Surrogate-model predictions

rutile GeO2 (P42/mnm), interstitial Be next to interstitial K by ML-HSE06 (remark: shallow levels aren't counted) -> position of the +3/+1 level above the VBM 3.48 eV
hexagonal La2O3, P atom occupying an O site paired with a P atom occupying an O site by ML-estimated HSE06 -> neutral complex dissociation energy 1.78 eV
4H-SiC, Na_Si-Te_Si pair by estimated HSE06 (remark: shallow levels aren't counted) -> thermodynamic charge transition level (+2/+1) from the valence band 0.06 eV
2H-WSe2, nearest-neighbor pair of N replacing a Se atom and a Mg_W substitution by ML-estimated HSE06 -> defect-pair binding energy for Mg_W(-1) + N_Se(0) → Mg_W–N_Se(-1) 0.63 eV
zircon-type HfSiO4, Cu atom occupying a Hf site next to substitutional Sr on the Si sublattice by estimated HSE06 -> complex binding energy with E_F at the valence band's top 1.54 eV
monoclinic HfO2, first-neighbour pair formed by substitutional Ca on the Hf site and Ca on the Hf sublattice by ML-estimated HSE06 -> stabilization energy of the pair in Ca_Hf(-2) + Ca_Hf(0) → Ca_Hf–Ca_Hf(-2) 0.86 eV
InGaZnO4 (P2/m), complex of Sb substituting for Zn and a vacancy on the O site, an ordered alloy by ML-predicted HSE06 (remark: shallow levels aren't counted) -> ε(+2/+1) − E_V 2.22 eV
rock-salt MgO, Cl in place of one O atom paired with Nb on the Mg site by ML-estimated HSE06 (remark: shallow levels aren't counted) -> transition level for +1/0 relative to the VBM 6.19 eV
wurtzite AlN, Nb at a site normally held by Al and substitutional Se on the N site side by side by ML-predicted HSE06 -> binding energy (positive if they attract) (between neutral defects) 1.47 eV
α-Al2O3 (R-3c), H interstitial immediately neighbouring an interstitial Cu atom by surrogate HSE06 (remark: shallow levels aren't counted) -> thermodynamic +4/+3 level above the valence band 0.38 eV
silicon, In substituting for Si and Pd substituting for Si side by side by ML-estimated HSE06 (remark: shallow levels aren't counted) -> energy of the 0/-1 transition below the conduction band bottom 0.38 eV
CuAu-type InGaAs2, Si replacing a Ga atom beside Ag on the Ga site, an ordered alloy by ML-predicted HSE06 -> pair binding energy for a Fermi level at the conduction band's bottom 0.56 eV
cubic diamond (C), Ba on the C sublattice in the first coordination shell of interstitial Ni by ML-estimated HSE06 (remark: shallow levels aren't counted) -> E(0/-1) − E_VBM 2.75 eV
TiO2, Ba_Ti + V_Ti complex with charge -6, anatase by ML-estimated r2SCAN -> migration energy 2.29 eV
wurtzite GaN, interstitial P atom with charge +1 by ML-HSE06 -> long-range migration barrier 1.39 eV
α-SnO (P4/nmm), Sc-on-Sn substitution next to substitutional C on the O site by ML-predicted HSE06 (remark: shallow levels aren't counted) -> +4/+3 thermodynamic level (from VBM) 0.19 eV